Rough figures, taken from calculations and perturbed at random

Compound & Symmetry & Case & Method & (+/0) level relative to the valence band maximum [eV] \\
\hline
ordered Hf$_{0.5}$Zr$_{0.5}$O$_2$ & Pc & complex of a F-for-O substitution and an Y-for-Zr substitution (FO–YZr), an ordered alloy & approximate DFT-HSE06 & -0.43 \\